Estimates, from a fitted model

# ML-estimated fundamental band gap [eV]; ML-estimated enthalpy of formation ΔH_f [eV per atom]
Nb₂Bi₄Se₁₁: 0.69 -0.50
cubic Y₂MgS₄ [I-43d]: 3.3 -2.2
BaTl₂Sn₀.₈₅Ge₀.₁₅Se₄: 1.5 -0.9
GaTa₀.₂₅Nb₀.₇₅O₄: 4.2 -2.7
Sn₂Bi₂Te₄S: 0.36 -0.33
Ta₂.₈₈Nb₀.₁₂Gd₇S₁₈: 1.5 -1.9
Tl₃In₂SbTe₂Se₄: 1.2 -0.42
NaVNiMo₂O₁₀: 2.0 -2.0
Tl9CeSe6: 0.72 -0.61
Zn₀.₉₁₃Ba₀.₀₃₈Cu₀.₀₁₄₁S: 3.3 -1.1
monoclinic Ag₂ZnGa₂Se₅ [Cm]: 1.7 -0.57
orthorhombic Sr₂BiAlTe₅ [Cmc2₁]: 1.2 -1.1
tetragonal Ca₂CrO₄ [I4/mmm]: 0.74 -2.9
Sb₂S₀.₀₁Se₂.₉₉: 1.1 -0.26
Sn₀.₉₅Ge₀.₀₅O₂: 3.8 -2.0
BaC₄N₄: 5.3 -0.08
B₀.₉₅As₀.₀₅: 2.3 -0.13
EuSCl: 2.1 -2.4
Fe₁.₇₂Ga₀.₂₈O₃: 2.2 -1.8
Ni(BF₄)F: 5.4 -2.7
tetragonal Y₀.₄₇Yb₀.₅₃PO₄ [I4₁/amd]: 4.5 -3.3
BaBiBS₃.₉₅O₀.₀₅: 2.2 -1.1
Cd₂ScVO₆: 3.1 -2.4
Fe0.68Ti2.32O4: 0.17 -2.9
WS1.29Se0.71: 1.9 -0.8
SiOs₃O₈: 0.8 -1.5
GaCuP2Cl0.8S3.2: 2.2 -0.56
Zn(YSe₂)₂: 1.8 -1.8
Ge₀.₉₈C₀.₀₂O₂: 4.8 -1.9
Ba₂Ti₄O₉F₂: 3.2 -3.5
K₂SnI₅.₄Br₀.₆: 1.4 -1.0
Sr₃AsN: 1.2 -1.1